# Predictions of a model fitted to DFT

When Ca₀.₉B₀.₁O₁.₀₅/GaN is calculated with ML-r2SCAN with hybrid band edges (remark: a learned potential made the glass; this method failed a lab check), the electron barrier is 1.3 eV. We ran ML-r2SCAN on a learned potential's paths on La migration by the vacancy mechanism in LaScO3 [P63cm] (charge: 3, path: the easiest) and found that its migration barrier is 2.5 eV. We ran ML-r²SCAN on Fe₂CoAl₄ [C2/m, monoclinic] and found that its estimated band gap is 0.0 eV. We ran ML-RPBE on the Ba₂Y₄Si₂Te₂SO(201) surface [P4mm, tetragonal] and found that its adsorption energy of OOH by RPBE is 2.0 eV. We ran an ML model of a learned potential on amorphous Ge18Te82 and found that its density is 5.4 g/cm³. We ran ML-r2SCAN+rVV10 with HSE06 band edges on the I4̄3d Y₂C₃(100)/R3̄m GeSb₂Te₄(0001) interface (remark: this method failed a lab check) and found that its electron barrier is -0.1 eV. When the FeRu₃Al₂(010) surface [Cmmm, orthorhombic] is calculated with ML-r²SCAN, the surface energy is 2.5 J/m². When amorphous Ge76Sr14Si10 oxynitride with 18% N is calculated with ML-r²SCAN (remark: a learned potential made the glass), the static dielectric constant is 9. When R3̄c GaBO₃(101̄1) grown on Fd3̄m Ge(100), fit 3 is calculated with ML-r2SCAN+rVV10 with HSE06 band edges, the valence offset (film less substrate) is -4.4 eV. When C₁₄H₁₄In₄I₂ [P2₁/c, monoclinic] is calculated with ML-r2SCAN+rVV10, the electron effective mass is 1.4 electron masses. We ran ML-r²SCAN on a single Pd ↔ Mn site swap in Mn₂PdN [Pmmn, orthorhombic] (charge: 0) and found that its energy to exchange two nearby atoms is 1.2 eV. We ran ML-r2SCAN+U on a (121) slab of Sr₂O(CN₂) [Pnma, orthorhombic] and found that its ionization energy is 4.4 eV. When LaYCdSe₄ [Amm2, orthorhombic] (evaluated at temperature T = 300 K) is calculated with ML-r2SCAN+rVV10, the isotopically pure lattice thermal conductivity is 1.7 W/(m K). We ran an ML model of a dielectric-dependent hybrid + SOC on a BaHf₀.₇₅Ge₀.₂₅O₃/Ba₀.₅Sr₀.₅ZrO₃ heterostructure, (001) orientation, at the in-plane lattice constant of KTaO₃ (remark: this method failed a lab check) and found that its electron barrier from the first layer into the second is -0.5 eV. When a neutral O vacancy in CaTi5O11 [P21/c] (O-rich) is calculated with ML-r²SCAN, the formation energy is 5.1 eV. We ran ML-r2SCAN+rVV10 with HSE06 band edges on an IrO₂(110) contact to 1L ZrS₂ (remark: this method failed a lab check) and found that its electron barrier is 0.9 eV.